Read every value below as a machine-learned estimate of what the stated method would give, not as a calculation or measurement. Some random noise has been added.

The binding energy (positive if they attract) (between neutral defects) for Ba_Ge-Ta_Ge in germanium, according to ML-HSE06, is 2.63 eV.
For the complex formed by interstitial vanadium and boron replacing zirconium in baddeleyite (zirconium oxide), the pairing energy for neutral defects (> 0 is attractive) at the ML-HSE06 level of theory is about 5.61 eV.
Applied to Cu (111) on corundum-type Al<sub>2</sub>O<sub>3</sub> (0001) with a sheet density of 5.1e14 Zr atoms per cm² between them (remark: not checked against measurements), ML-r²SCAN gives the relaxed work of separation (cost per unit area of detaching the film, with the impurity on the more favourable face) as 2.4 J m⁻².
If ML-r²SCAN is used for the Sn_Si substitutional defect at the Si (001) face beneath a layer of Zn<sub>0.7</sub>Zr<sub>0.3</sub>O<sub>1.3</sub> (remark: an idealized interface; a learned potential made the glass), the resulting segregation energy per atom (most stable interface position minus a position inside the semiconductor) is -0.1 eV.
What does ML-r²SCAN+rVV10 give for the relaxed film-substrate work of separation of Ag (001) on IrO<sub>2</sub> (100) with O at a dose of 7.1e14 cm^-2 where the two meet (remark: this method has passed no lab check, and failed one on pairs that react)? about 2.5 J m⁻².
Estimated binding energy (positive if they attract) (between neutral defects) for a Na-on-Ge substitution neighboring an interstitial W atom in tetragonal GeO₂ (ML-HSE06): 9.5 eV.
Within ML-HSE06, the binding energy (positive if they attract) (between neutral defects) for an Al_La-Y_La pair in hexagonal La2O3 (P-3m1) comes to 0.3 eV.
Density functional theory with ML-HSE06 puts the binding energy for neutral pair from neutral constituents (energy released on pairing) for interstitial Au next to interstitial Mo in diamond cubic Si (Fd-3m) at 0.8 eV.
The ML-r²SCAN+rVV10 result for the relaxed separation work (lower of the values for leaving the impurity on the film or on the substrate) of Cu (111) on TaSi<sub>2</sub> (0001) with O at 0.15 monolayer coverage trapped beneath the film (remark: this method has passed no lab check, and failed one on pairs that react) is 2.7 J m⁻².
For the Be2V complex in diamond cubic silicon, we find the ML-HSE06 overall cluster binding energy (all species neutral, positive when more stable than the fully separated parts) to be about 3.2 eV.
Based on ML-HSE06, the capture energy (drop in energy on adding one neutral interstitial to the neutral cluster) for an extra Al atom between lattice sites bound to a vacant site bordered by one Se in substitutional positions in diamond-cubic Ge (Fd-3m) is estimated at 4.2 eV.
System: Au on Al's site next to interstitial B in α-Al2O3 (R-3c); functional: ML-HSE06; binding energy (neutral defects, energy cost of separating the pair): 7.6 eV.
Using ML-r²SCAN, we find that the work of separation (relaxed, with the impurity staying on whichever surface gives the lower energy) for the Pd (111)/SrSnO<sub>3</sub> (001) interface with 1.4e15 C atoms per square centimetre (remark: not checked against measurements) is about 1.4 J m⁻².
Within ML-HSE06, the neutral-interstitial binding energy for the defect in diamond-cubic germanium made by adding the Hf_i defect to the NV cluster comes to 4.34 eV.
With exchange and correlation described by ML-HSE06, the neutral-interstitial binding energy for interstitial Al added to a complex of one vacancy and two Sb on adjoining lattice sites in germanium (Ge) is 4.4 eV.
